Provenance: each value below was estimated by a machine-learned model emulating the named method, and none was calculated or measured. Some random noise has been added.

For the interface between Sc(0001) and VB(101) (CrB structure) containing a sheet density of 3.0e14 S atoms per cm² (remark: not checked against measurements), estimated r2SCAN gives the impurity-modified work of separation as 3.62 J/m2.
In the estimated r2SCAN description of Mo(110) in contact with Sr-terminated SrHfO3(010) (orthorhombic perovskite structure) across an interface containing Zr at a coverage of 0.78 ML (remark: not checked against measurements), the work of separation (relaxed, with the impurity staying on whichever surface gives the lower energy) is 1.1 J/m2.
Within the estimated r2SCAN approximation, the segregation energy for one Al atom in place of a host Si atom at the plane of contact between NbGe2 and Si(110) (remark: an idealized interface) takes the value -1.7 eV.
In estimated r2SCAN, the segregation energy per atom (most stable interface position minus a position inside the semiconductor) associated with the Bi_Si substitutional defect at the interface of NbGe2 on Si(100) (remark: an idealized interface) is -1.3 eV.
For reference, the estimated r2SCAN interface segregation energy for an interstitial Nb atom at the interface of a-Sc0.9Al0.1O1.5 on Si(100) (remark: an idealized interface; a learned potential made the glass) is about 0.1 eV.
According to estimated HSE06, the binding energy (positive if they attract) (between neutral defects) for a defect pair of a Te monovacancy and a Ca atom occupying a Zn lattice site in zinc blende ZnTe equals 0.8 eV.
According to estimated r2SCAN, the segregation energy per dopant atom for the vanadium interstitial at an interface site in the ZrGe (FeB type)/Si(100) stack (remark: an idealized interface) equals -2.7 eV.
We consider an interface holding S impurities at 1.2e15 cm⁻² between Cu(111) and LaGaO3(100) (orthorhombic perovskite structure) (remark: not checked against measurements), for which the estimated r2SCAN relaxed adhesion energy (work per area to split the interface, minimized over which surface keeps the impurity) is 0.2 J/m2.
Going by estimated HSE06, the pairing energy (energy released on pairing) for neutral pair from neutral constituents for the aluminum–copper complex (Al_Ge–Cu_Ge) in diamond-cubic germanium (Fd-3m, No. 227) should be about 0.0 eV.
Going by estimated r2SCAN, the segregation energy (best interface site versus semiconductor bulk, negative values favour pile-up) for the a-Ta0.8Zr0.2O2.4/SiGe3(001) heterointerface hosting one Sn atom in place of a host Si atom (remark: an idealized interface; a learned potential made the glass) should be -0.40 eV.
